Estimates, from a fitted model

# ML-estimated transverse speed of sound [km/s]
Ti$_{6}$Ta$_{2}$Si$_{2}$B is 4.00
MoMnZr is 2.62
CeLiSe$_{2}$ (space group I$\bar{4}$2d, no. 122) is 2.18
Ga$_{2}$Sn$_{3}$Sr$_{3}$O$_{12}$ is 3.32
Zn$_{5}$K$_{2}$Sb$_{4}$ is 1.60
GeO$_{9}$ is 2.26
RuWEu is 1.92
C$_{2}$SiZr$_{3}$ is 4.55
Ge$_{6}$H$_{4}$SeN$_{2}$ is 2.05
Sc$_{0.75}$Er$_{0.25}$ is 2.52
V$_{3}$Si$_{2}$ is 4.62